Q: What does ML-r2SCAN+rVV10 give for Ba2BiAlO5 (I23)?
A: The valence-band separation E_v1 − E_v2 is 0.003 eV.

Q: What does ML-r2SCAN give for monoclinic Au4 Ir1 Sn1 (No. 12)?
A: The CIE L* is 80.8.

Q: What does ML-r2SCAN give for monoclinic Fe1 Mn1 Rh2 (No. 4)?
A: The saturation magnetic polarisation J_s is 0.745 T.

Q: What does ML-r2SCAN give for tetragonal Ba1 Ir2 Mn2 Yb1 (No. 99)?
A: The Young's modulus is 73 GPa.